ML estimates for known or invented materials (not calculations):

Ge3HIrPt in P-3m1 was studied in ML-r2SCAN meta-GGA, where its calculated density equals 10.7 g/cm3. Within ML-r2SCAN meta-GGA, Ni4Pt9Rh7Se in Fm-3m is found to have a calculated density of 15.4 g/cm3. Within ML-r2SCAN meta-GGA, Zn2Bi2Ga in P4/mbm is found to have a calculated density of 8.53 g/cm3. Within ML-r2SCAN meta-GGA, Ru17Al15 in P4/mmm is found to have a calculated density of 8.17 g/cm3. Within ML-r2SCAN meta-GGA, MgPd2Au in P4/mmm is found to have a calculated density of 11.4 g/cm3. Within ML-r2SCAN+rVV10, Zn3Cu2O5 in Pna21 is found to have a calculated density of 6.03 g/cm3. Within ML-r2SCAN+rVV10, Na3La2TmSe6 in P4/m is found to have a calculated density of 5.15 g/cm3. Mg3Ta2TiGa3 in R3m was studied in ML-r2SCAN+rVV10, where its calculated density equals 7.37 g/cm3. ScTlTe3 in Pnma was studied in ML-r2SCAN meta-GGA, where its calculated density equals 6.27 g/cm3. Within ML-r2SCAN meta-GGA, Zr5Co6Sn in Immm is found to have a calculated density of 8.01 g/cm3. Within ML-r2SCAN+rVV10, CoAu2Se5 in P-3m1 is found to have a calculated density of 8.34 g/cm3. Zr4IrSb in C2/c was studied in ML-r2SCAN meta-GGA, where its calculated density equals 8.62 g/cm3. Ba(OH)Br in P-31m was studied in ML-r2SCAN+rVV10, where its calculated density equals 4.23 g/cm3. LaMg3Zn2Ag6Pd12 in P4mm was studied in ML-r2SCAN meta-GGA, where its calculated density equals 9.8 g/cm3. HNp2I8 in P-1 was studied in ML-r2SCAN+rVV10, where its calculated density equals 5.58 g/cm3. Fr2Mn2Al4Cd2S11 in P1 was studied in ML-r2SCAN+rVV10, where its calculated density equals 3.84 g/cm3. Within ML-r2SCAN meta-GGA, Tb3Au5Zn in Cmcm is found to have a calculated density of 13.5 g/cm3. SrPb3Se2S2 in I4/mmm was studied in ML-r2SCAN+rVV10, where its calculated density equals 6.91 g/cm3. Al5V10Co2Rh15S3 in Cm was studied in ML-r2SCAN meta-GGA, where its calculated density equals 8.30 g/cm3. MgSn4 in I4/mmm was studied in ML-r2SCAN meta-GGA, where its calculated density equals 5.65 g/cm3. AgMg2Ru3 in P4/mmm was studied in ML-r2SCAN meta-GGA, where its calculated density equals 8.38 g/cm3. Within ML-r2SCAN meta-GGA, Ba4ThSc2Al4Pt19 in P4/mmm is found to have a calculated density of 13.4 g/cm3. Within ML-r2SCANh, Be16Ge16As16P15N in P1 is found to have a calculated density of 4.23 g/cm3. Within ML-r2SCAN+U, NiV2O2F6 in P1 is found to have a calculated density of 3.77 g/cm3.